Note: every value here is a machine-learned estimate of the named method's result; none was calculated or measured. Some random noise has been added.

At the ML-estimated HSE06 level, the pairing energy (isolated neutral defects minus neutral pair, positive if bound) for the first-neighbour pair formed by Cl occupying one P site and substitutional Zn on the In site in InP (F-43m) is 1.6 eV.
The short answer is that the ML-estimated HSE06 defect-pair binding energy (all species neutral, positive for attraction) for Mn substituting for Si and an extra Co atom between lattice sites on neighbouring sites in SiGe (F-43m) is 1.86 eV.
When a single Ni atom replacing Zr next to interstitial Cr in monoclinic ZrO2 is treated with ML-estimated HSE06, the neutral-pair binding energy is 6.6 eV.
For the relaxed work of separation for the interface between V(110) and X1 oxyorthosilicate-type La2SiO5(-101) containing 4.1e14 atoms/cm² of Cr (remark: not checked against measurements), the ML-estimated r2SCAN value is about 0.9 J/m².
With exchange and correlation described by ML-estimated r2SCAN+rVV10, the relaxed work of separation (impurity left on the energetically preferred surface) for an interface holding N at 1/4 monolayer coverage between Cu(111) and Fe2P-type Pd2Si(10-11) (remark: this method has passed no lab check, and failed one on pairs that react) is 2.5 J/m2.
Q: What is the ML-estimated HSE06 pair binding energy (neutral charge states, negative if unbound) for Si3N4 (P63/m) containing Bi substituting for N and Ti on the Si sublattice as nearest neighbours? A: 1.4 eV.
Going by ML-estimated r2SCAN, the relaxed adhesion energy (work per area to split the interface, minimized over which surface keeps the impurity) for the interface between Sn(100) and ZrSiO4(101) (zircon structure) containing 1.1e15 atoms/cm² of F (remark: not checked against measurements) should be 1.9 J/m².
The short answer is that the ML-estimated r2SCAN relaxed film-substrate work of separation for the Y(0001)/HfC(001) (rock salt structure) junction incorporating O at 2.8 atoms per nm² (remark: not checked against measurements) is 2.15 J/m².
The predicted incremental interstitial binding energy for the complex formed when an extra Ta atom between lattice sites joins a monovacancy with four Zn substituted in its first shell in Ge (remark: all defects neutral), using ML-estimated HSE06, is 2.7 eV.
Going by ML-estimated HSE06, the binding energy for substitutional Sb on the Si site paired with interstitial vanadium at nearest-neighbour distance in SiGe, ordered as zinc blende (the real alloy is random) (remark: all defects neutral) should be about 0.0 eV.
The predicted segregation energy (final minus initial energy as the dopant leaves the semiconductor interior for the best interface site) for one Hf atom in an interstitial position at the plane of contact between Er5Si3 and Ge(111) (remark: an idealized interface), using ML-estimated r2SCAN, is about -2.8 eV.
Modelling the Be_Ge substitutional defect at the Ge(110) face beneath a layer of ZrSi (FeB type) (remark: an idealized interface) with ML-estimated r2SCAN, one finds that the segregation energy per atom (most stable interface position minus a position inside the semiconductor) is about -1.04 eV.
Within the ML-estimated r2SCAN+rVV10 approximation, the relaxed adhesion energy (work per area to split the interface, minimized over which surface keeps the impurity) for the Os(0001)-on-rutile-type GeO2(110) interface carrying 7.0 atoms of C per square nanometre (remark: this method failed a lab check: a work of adhesion's change between two substrates) takes the value 1.6 J/m².
Here the neutral binding energy (referenced to the two isolated neutral defects, positive if pairing is favoured) for an added Pd atom on top of the layer in the first coordination shell of P on the Mo sublattice in monolayer MoTe2 is given by ML-estimated HSE06 as 3.5 eV.
Next is In(101) in contact with RuB2(210) (ruthenium diboride structure) across an interface containing S at an areal density of 6.8 nm^-2 (remark: not checked against measurements), where ML-estimated r2SCAN puts the work of separation at about 0.55 J/m2.
For the interfacial work of separation (both surfaces relaxed, impurity retained by the one that binds it more strongly) of molybdenum disilicide-type MoSi2(001) covered first with 8.7 atoms of H per square nanometre and then with Al(001) (remark: this method has passed no lab check, and failed one on pairs that react), ML-estimated r2SCAN+rVV10 yields 1.9 J/m2.
Going by ML-estimated r2SCAN, the best-site segregation energy for Se on the Si sublattice in the interfacial region of Ta2Ni/Si(001) (remark: an idealized interface) should be -1.6 eV.
Q: What is the ML-estimated r2SCAN+rVV10 film-substrate work of separation (including relaxation, with the impurity remaining on the surface where it is more stable) for the TiN(001)-on-sinoite-type Si2N2O(110) interface carrying F impurities at 8.7e14 cm⁻² (remark: this method failed its lab check)? A: 1.48 J/m².
